Rough figures, taken from calculations and perturbed at random.

The predicted solute segregation energy ΔE_seg referenced to a bulk-like site in Ge for Zn substituting for Ge or Si at the interface between Si₀.₅Ge₀.₅ and the Ge(001) substrate (2D concentration of 1.55×10¹⁴ atoms per cm²) (remark: the alloy is an ordered stand-in), using approximate HSE06, is 0.0 eV.
The interfacial work of separation obtained with approximate r2SCAN+rVV10 for Co₂MnSi(111) covered by In(101) is 2.8 J m⁻².
Checked the approximate r2SCAN with HSE06 band edges p-type SBH for a ZrCr₂/AlN(000-1) stack (remark: this method failed its lab check) and got about 4.33 eV.
Note on Si on Al's site next to a vacancy of O in α-Al2O3 (R-3c) (remark: Si_Al–v_O can rearrange into a lower defect): energy of the lowest-lying structure found with net charge +3 and pair distance 4.33 Å, referenced to the closest pair with approximate r2SCAN is 0.05 eV.
In the case of the (Hf_Al + Zn_Al) complex in sapphire (Al₂O₃), the pairing energy (energy released on pairing) for neutral pair from neutral constituents from approximate HSE06 is about 6.31 eV.
Approximate r2SCAN+rVV10 interfacial work of separation for Pnma SrSnO3(010) on P42/nmc HfO2(001): about 1.76 J m⁻².
Approximate HSE06 (Ansatz, on a learned potential's structure, mesh ang: 32) | Mo Σ3(110) twist GB with O_i at site 1 | GB segregation energy E_seg per defect | about -1.33 eV
The table lists the approximate r2SCAN solute segregation energy ΔE_seg referenced to a bulk-like site in Si for Sn_Ge or Sn_Si at the Si₀.₇₅Ge₀.₂₅/Si(001) interface (2D concentration of 1.69×10¹⁴ atoms per cm²) (remark: the alloy is an ordered stand-in) as about 0.01 eV.
Approximate HSE06 puts the pairing energy (energy released on pairing) for E_F at midgap for the (N_O + N_O) complex in ZrSiO₄ (No. 141) at about -0.03 eV.
Within approximate HSE06, the (0/1−) charge transition level above the VBM for the (Hf_La + Sr_La) complex in hexagonal La₂O₃ (No. 164) comes to 4.9 eV.
The approximate r2SCAN functional places the energy of partitioning from GaN into Al₀.₂₅Ga₀.₇₅N for B in place of Al or Ga at the interface of Al0.25Ga0.75N on GaN(0001) (2.85×10¹⁴ per cm²) at about -0.17 eV.
The approximate HSE06 (Ansatz, unrelaxed, spin orbit: False) functional places the E_seg relative to the bulk for In substituting for Si in plane 3 (site 1, 4 Si neighbors) at the a-Ti₀.₅₀Si₀.₅₀/Si interface, sample 7 at about -0.9 eV.
Within the approximate HSE06 approximation, the migration barrier in the (0 0 1) plane for interstitial molybdenum diffusion in bulk 2H-WS₂ (charge state 0) (remark: r2SCAN's barrier changed by -0.24 eV from the smaller supercell to the larger, so it may not be converged in the cell's size; In r2SCAN, at the lowest form or the saddle, the supercell's whole layers have slid past each other by 0.3 Å, which one atom in a real crystal can't cause, so the real barrier may differ) takes the value about 0.25 eV.
For the (2+/1+) charge transition level below the CBM for the (Ti_Hf + V_O) complex in hafnon (HfSiO₄), the approximate HSE06 value is about 4.52 eV.
For a system consisting of La on Ca's site next to interstitial H in CaF2 (Fm-3m) (remark: the host may rearrange around La_Ca–H_i(-2); the host may rearrange around La_Ca(-1)), the approximate r2SCAN pairing energy (energy released on pairing) for (La_Ca-Hᵢ)²⁻ from La_Ca¹⁻ + Hᵢ¹⁻ is 0.4 eV.
The segregation energy E_seg from the In₀.₅Ga₀.₅As interior for Sb in place of As at the interface of In0.5Al0.5As on In0.5Ga0.5As(001) (1.44×10¹⁴ per cm²), according to approximate HSE06, is about 0.00 eV.
The table lists the approximate r2SCAN+rVV10 with HSE06 band edges valence band discontinuity ΔE_v (positive if higher in SnS) for 1L-PtSeS/1L-SnS (remark: this method failed a lab check: barrier for holes) as 1.09 eV.
The entry for Hf on Si's site next to P on Si's site in beta-Si3N4 (P63/m) records the approximate HSE06 metastable (1+/0) charge transition level below the CBM as about 2.29 eV.
